As₄Ca₃Ga₂ (C2/c), Mg_Ga / ML-r²SCAN+rVV10 with HSE06 band edges (remark: further charges may be stable) / (0/-1) level relative to the valence band maximum 0.0 eV
H12PdAuC8Br4N4 (P21/c) / ML-r²SCAN+rVV10 / average electron effective mass 4 m_0
NiO₄W (C2/m), (110)-oriented surface, from the bulk band edges / ML-DFT-HSE06 / valence band maximum below the vacuum level 8.2 eV
Ba₃CuPt₈ (P2/m) / ML-DFT-r2SCAN / ħω_p 3.0 eV
amorphous Si57Mg26Y17 oxide / ML-DFT-r2SCAN (remark: a learned potential made the glass) / static dielectric constant 8
amorphous Ta96Al4 oxide / ML-r²SCAN with HSE06's shift (remark: a learned potential made the glass; this method failed a lab check) / predicted Tauc band gap 4.7 eV
Ga₉Hg₃Mn₃PbPd₂₄ (P2/m) / ML-DFT-r2SCAN / formation enthalpy -0.5 eV/atom
monolayer ZrS2 on Au(111) / ML-r²SCAN+rVV10 with HSE06 band edges (remark: this method failed a lab check) / electron barrier height 0.3 eV
single-layer MoSi₂N₄/CoSi₂(111) interface / ML-r²SCAN+rVV10 with HSE06 band edges (remark: this method failed a lab check) / electron barrier height 1.3 eV
C₁₂H₁₄Br₂N₂Zn (C2/c) / ML-r²SCAN+rVV10 / average electron effective mass 6 m_0
CoFeIr₆ (P4/mmm), (001)-oriented surface / ML-DFT-r2SCAN / specific surface energy 2.8 J/m²
LaO₃Y (Pnma), vanadium at the lanthanum position / ML-r²SCAN with HSE06 band edges (remark: further charges may be stable) / (+1/0) level relative to the valence band maximum 2.9 eV
a-S₀.₅₇Te₀.₂Si₀.₁₄Ge₀.₀₉ / ML-r²SCAN+rVV10 (remark: a learned potential made the glass) / density (d) 3.0 g/cc
Ta₂C(0001) (anti-CdI2 structure) covered by Cu(001) / ML-r²SCAN+rVV10 (remark: this method failed a lab check) / W_sep 4.5 J/m²
CMo₂Zn₂ (P6₃/mmc), (0001)-oriented surface / ML-DFT-r2SCAN / specific surface energy 1.4 J/m²
single-layer α-In₂Se₃ (octahedral In down)/ZrSiS interface / ML-r²SCAN+rVV10 / rigid work of separation 0.3 J/m²
EuFNiO₄Si (C2/c), S_F / ML-r²SCAN with HSE06 band edges (remark: further charges may be stable) / (0/-1) level relative to the valence band maximum 1.9 eV
a-Al₀.₅Zr₀.₂₇Ba₀.₂₃O₁.₅₂ / ML-DFT-r2SCAN (remark: a learned potential made the glass) / static dielectric constant 13
ZnV₂O₆(201) [C2/m] grown on SrV₂O₆(001) [Pnma] / ML-r²SCAN+rVV10 (remark: this method failed a lab check) / W_sep 0.8 J/m²
Al₃Ca₂Ir (P-6m2), (30-31)-oriented surface / ML-DFT-PBEsol / WF 3.4 eV
amorphous tungsten oxynitride (N/(N+O) = 0.45) / ML-r²SCAN+rVV10 (remark: a learned potential made the glass) / E_form -1.4 eV/atom
Co6Zn2B (Amm2), (011) surface / ML-BEEF-vdW, on RPBE's structures / ΔE_ads of O* (DFT, BEEF-vdW) -0.4 eV
SiC(110) [F-43m]/HfO₂(100) [P4₂/nmc] heterostructure, fit 3 / ML-r²SCAN+rVV10 with HSE06 band edges / hole barrier from SiC into HfO₂ 2.7 eV
BeO₄RaSi (Cm), (110)-oriented surface / ML-DFT-r2SCAN / specific surface energy 0.8 J/m²
GaN(11−20) (wurtzite structure) covered by Tl(0001) / ML-r²SCAN+rVV10 with HSE06 band edges / electron barrier height 1.1 eV
Ag (P63/mmc), dilute Pt solute / ML-DFT-r2SCAN / solution energy E_sol (elemental solute reference) 0.0 eV
CdO–MgZnO (18.75% Mg) heterointerface, coherently strained to (0001)-oriented Cd₀.₂₅Zn₀.₇₅O / ML-HSE06+SOC (remark: this method failed a lab check) / electron barrier from CdO into Mg₀.₁₈₇₅Zn₀.₈₁₂₅O 1.4 eV
Fm-3m Cu(100) on Immm LiC(112) / ML-r²SCAN+rVV10 (remark: this method failed a lab check) / W_sep 1.2 J/m²
AsMg₂O₆Sc (R3) / ML-DFT-r2SCAN / average electron effective mass 0.9 m_0
Tc in Mo at 450 K / ML-DFT-r2SCAN / grain boundary segregation free energy -0.4 eV
Ag₅LaO₄ (P2₁/c), (001)-oriented surface / ML-DFT-r2SCAN / specific surface energy 0.7 J/m²
Ge₃Ni₂Pr₃ (Cmcm) / ML-DFT-r2SCAN (remark: 4f levels left out) / predicted electronic band gap 0.0 eV